Output of a DFT surrogate (not first-principles results)

an ML model of the study of a defect (r²SCAN+rVV10, against HSE06's band edges) run on tetragonal Sn2BeMgAs4 [I-4, No. 82], Ga(As) (remark: further charges may be stable) finished: formation energy of the defect with the Fermi level at mid-gap, under growth conditions that favour it = 1.94 eV
an ML model of the study of a defect (r²SCAN+rVV10, against HSE06's band edges) run on tetragonal ordered CdTe0.5Se0.5 [P-4m2, No. 115], C(Se) (remark: further charges may be stable) finished: formation energy of the defect with the Fermi level at mid-gap, under growth conditions that favour it = 4.49 eV
ML-r²SCAN+rVV10 with HSE06 band edges run on K3OI [Pm-3m], Sr on K's site, in the growth that favours it most (remark: further charges may be stable) finished: energy of defect formation with the Fermi level at the gap centre = 0.79 eV
ML-r²SCAN+rVV10 with HSE06 band edges run on monoclinic BiLa2SbTe6 [P21/m, No. 11], Yb(La), under the most favorable growth conditions for the defect (remark: further charges may be stable) finished: energy of defect formation with the Fermi level at the gap centre = 0.12 eV
ML-r²SCAN with HSE06 band edges run on monoclinic Ga4RaS7 [C2/c, No. 15], P(S), under the most favorable growth conditions for the defect (remark: further charges may be stable) finished: energy of defect formation with the Fermi level at the gap centre = 0.96 eV
ML-r²SCAN+rVV10 with HSE06 band edges run on monoclinic HgSn2GeTeSe3 [Cm, No. 8], V(Se), under the most favorable growth conditions for the defect (remark: further charges may be stable) finished: energy of defect formation with the Fermi level at the gap centre = 1.08 eV
ML-r²SCAN with HSE06 band edges run on tetragonal ZnC2 [P42/mnm, No. 136], Pb(Zn), under the most favorable growth conditions for the defect (remark: further charges may be stable) finished: energy of defect formation with the Fermi level at the gap centre = 1.68 eV
an ML model of the study of a defect (r²SCAN, against HSE06's band edges) run on cubic Sc3YO6 [Ia-3, No. 206], Mg(Y) (remark: further charges may be stable) finished: formation energy of the defect with the Fermi level at mid-gap, under growth conditions that favour it = -0.05 eV